Machine-learning estimates, not calculations

| formula | method | remark | work of separation W_sep [J m⁻²] |
|---|---|---|---|
| Cr2AlC(0001)/hexagonal BN(0001) | estimated r2SCAN+rVV10 | this method failed a lab check: work of separation | 0.98 |
| P-421c Pd4Se(110) on Fm-3m NiO(100) | estimated r2SCAN+rVV10 | this method failed a lab check: work of separation | 1.66 |
| V(110)–Ca-terminated CaZrO3(010) interface | estimated r2SCAN+rVV10 | this method failed a lab check: a work of adhesion's change between two substrates | 1.61 |
| TiB2(0001)/Pd(100) | estimated r2SCAN+rVV10 | - | 5.78 |
| HfGe2(010)/Sb2Se3(100) | estimated r2SCAN+rVV10 | this method failed a lab check: work of separation | 1.19 |
| Pm-3m CoAl(110) on I-42d CuInSe2(110) | estimated r2SCAN+rVV10 | this method failed a lab check: work of separation | 1.74 |
| Ir2Si(100)/ScSi(010) | estimated r2SCAN+rVV10 | - | 4.71 |
| NaInS2(10-11)/trigonal Pr2O3(0001) | estimated r2SCAN+rVV10 | - | 0.7 |
| Pm-3m LaZn(110) on Pnma Ba3GeO(010) | estimated r2SCAN+rVV10 | this method failed a lab check: work of separation | 0.96 |
| WC(11-20)/SrZnO2(100) | estimated r2SCAN+rVV10 | this method failed a lab check: work of separation | 1.41 |
| K3P(0001)/FeP2(010) | estimated r2SCAN+rVV10 | - | 0.78 |
| Pt2Si(101)/NaHoS2(0001) | estimated r2SCAN+rVV10 | this method failed a lab check: work of separation | 0.91 |